Within ML-r2SCAN meta-GGA, crystalline V3Zr on amorphous ZrO2 with 7 O/nm² between them (remark: a learned potential made the glass) is found to have an unrelaxed W_sep of 3.13 J/m^2.